Throughout this document, values are a machine-learned model's estimates of what the named functional would produce, not calculations or measurements. Some random noise has been added.

Question: For Nb at an interstitial site held at the InV complex in Si (Fd-3m) (remark: all defects neutral), what is the incremental interstitial binding energy in ML-HSE06? Answer: 1.8 eV.
For reference, the ML-HSE06 trapping energy (energy released when the neutral cluster binds one more neutral interstitial) for the Zr_i defect held at the dopant-decorated vacancy N4V in Ge (Fd-3m) is 3.16 eV.
Evaluating the pair stabilization energy (energy saved by combining two neutral defects into a neutral complex) for SiGe, ordered as zinc blende (the real alloy is random) containing an interstitial Zr atom and a single Au interstitial as nearest neighbours with ML-HSE06 gives 1.83 eV.
This section concerns an extra B atom between lattice sites added to a vacancy with one C on neighbouring lattice sites in Ge (Fd-3m) (remark: all defects neutral), whose binding energy of the added interstitial in ML-HSE06 is 5.40 eV.
For the neutral complex binding energy of the nearest-neighbour configuration of a single Hf atom replacing Si and interstitial Hf in SiGe (F-43m), ML-HSE06 yields 1.6 eV.
If ML-HSE06 is used for Pd at a site normally held by Si and a vacant Si site on neighbouring sites in SiGe, ordered as zinc blende (the real alloy is random), the resulting binding energy (neutral pair relative to its separate neutral parts, positive if bound) is 2.4 eV.
Result for a single C atom replacing Si adjacent to Mn substituting for Ge in SiGe, ordered as zinc blende (the real alloy is random), ML-HSE06 level, association energy (energy released on pairing, with all species neutral): about 1.1 eV.
If ML-HSE06 is used for Ti at a site normally held by Si adjacent to Zr substituting for Si in Si (Fd-3m) (remark: all defects neutral), the resulting pair binding energy is about 2.1 eV.
The ML-HSE06 value of the pairing energy (isolated neutral defects minus neutral pair, positive if bound) for Nb at a site normally held by Ge immediately neighbouring the Na_Si substitutional defect in SiGe (F-43m) is 2.7 eV.
Based on ML-HSE06, the association energy (energy released on pairing, with all species neutral) for one Hf atom in an interstitial position directly beside Cu substituting for Ge in germanium is estimated at about 2.00 eV.
In ML-HSE06, the full dissociation energy (cost of separating the cluster into a vacancy and individual dopants, all neutral) associated with a vacancy decorated with one Si and three Se on adjacent substitutional sites in germanium is 6.32 eV.
Using ML-HSE06, we find that the attachment energy (one extra neutral interstitial joining a neutral cluster, positive if bound) for the Zr_i defect bound to a vacant site bordered by four Be in substitutional positions in germanium is about 2.1 eV.
Note that the ML-HSE06 binding energy (energy released when two neutral defects form a neutral pair) for SiGe (F-43m) containing Au at an interstitial site and an extra vanadium atom between lattice sites as nearest neighbours is about 1.2 eV.
The pairing energy (isolated neutral defects minus neutral pair, positive if bound) for Sc occupying one Si site paired with a single vanadium atom replacing Si at nearest-neighbour distance in SiGe, ordered as zinc blende (the real alloy is random), according to ML-HSE06, is 1.37 eV.
